About these data: all values are estimated by a machine-learned model of the named method and are neither calculated nor measured. Some random noise has been added.

Here the relaxed separation work for Na(110) on Sn-terminated Zr<sub>2</sub>SnC(0001) (211 MAX structure) with F at a coverage of 1.38 ML where the two meet (remark: not checked against measurements) is given by surrogate r2SCAN meta-GGA as 1.6 J m⁻².
The predicted work of separation (relaxed, with the impurity staying on whichever surface gives the lower energy) for the Ru(0001)/HfO<sub>2</sub>(-111) (baddeleyite structure) interface with 11.5 atoms of S per square nanometre (remark: not checked against measurements), using surrogate r2SCAN meta-GGA, is 0.2 J m⁻².
Evaluating the work of adhesion (energy per area to part the interface into relaxed surfaces, leaving the impurity where the energy is lower) for the Ru(0001)-on-SnO<sub>2</sub>(110) (rutile structure) interface carrying an amount of C equivalent to 0.60 ML (remark: this method failed a lab check: a work of adhesion's change between two substrates) with surrogate r²SCAN+rVV10 gives about 2.52 J m⁻².
Density functional theory with surrogate HSE06 hybrid DFT puts the binding energy (positive if they attract) (between neutral defects) for a gold-on-beryllium substitution complexed with a beryllium vacancy in wurtzite BeO (P6₃mc) at 3.5 eV.
Q: What is the surrogate r²SCAN+rVV10 impurity-modified work of separation for a film of TiN(001) on PtSi(011) (MnP structure) with H at an areal density of 5.1 nm^-2 at the interface (remark: this method has passed no lab check, and failed one on pairs that react)? A: 0.7 J m⁻².
Surrogate r2SCAN meta-GGA | Zr at an interstitial site at the Si(110) face beneath a layer of La (fcc) (remark: an idealized interface) | dopant segregation energy (positive if the dopant prefers the semiconductor interior to every interface site) | -2.3 eV
The value we adopt for the surrogate HSE06 hybrid DFT complex binding energy (neutral defects, positive means attraction) of a complex of a chlorine atom occupying a nitrogen lattice site and a sulfur atom occupying a nitrogen lattice site in alpha-GaN is about 0.7 eV.
For the vacancy-centred In3SbV cluster in diamond cubic silicon (Fd-3m), we find the surrogate HSE06 hybrid DFT total association energy (energy released when the vacancy and all dopants come together, all species neutral) to be 6.6 eV.
For the Al(001)/HfC(110) (rock salt structure) stack with B at 8.8 atoms per nm² between the layers (remark: not checked against measurements), the work of separation (relaxed, with the impurity staying on whichever surface gives the lower energy) at the surrogate r2SCAN meta-GGA level of theory is 1.8 J m⁻².
Based on surrogate HSE06 hybrid DFT, the binding energy (neutral pair from neutral constituents, positive means attraction) for interstitial B next to interstitial Nb in zinc-blende SiGe (F-43m, an ordered alloy) is estimated at about 1.3 eV.
For reference, the surrogate HSE06 hybrid DFT binding energy (positive if they attract) (between neutral defects) for the (C_O–Ru_i) defect complex in cuprite Cu2O is 3.0 eV.
If surrogate r²SCAN+rVV10 is used for V(110) on TeO<sub>2</sub>(101) (paratellurite structure) with a sheet density of 1.0e15 Mg atoms per cm² where the two meet (remark: this method failed a lab check: a work of adhesion's change between two substrates), the resulting relaxed work of separation (cost per unit area of detaching the film, with the impurity on the more favourable face) is 2.7 J m⁻².
If you need the binding energy (positive if they attract) (between neutral defects) for the Mn-Ni pair (MnB–NiB) in cubic BAs (F-43m, no. 216), surrogate HSE06 hybrid DFT gives 0.9 eV.
Here the work of adhesion (energy per area to part the interface into relaxed surfaces, leaving the impurity where the energy is lower) for YF<sub>3</sub>(001) (β-YF3 structure) coated with Os(0001), with S at an areal density of 13.8 nm^-2 at the boundary (remark: this method failed a lab check: a work of adhesion's change between two substrates) is given by surrogate r²SCAN+rVV10 as 0.44 J m⁻².
Here the pairing energy (neutral pair from neutral constituents, > 0 is attractive) for a Sc interstitial neighboring a Ti interstitial in HfZrO4 (No. 7, ordered arrangement of the alloy atoms) is given by surrogate HSE06 hybrid DFT as -0.3 eV.
Surrogate r2SCAN meta-GGA | S on a host lattice site where Zn (hcp) meets Ge(100) (remark: an idealized interface) | interface segregation energy | -2.27 eV
